Machine-learning estimates, not calculations

ML-predicted r2SCAN+rVV10 run on body-centered cubic tantalum(100)/cubic magnesium ditelluride (100) (remark: this method failed a lab check: work of separation) finished: separation work = 2.56 J/m²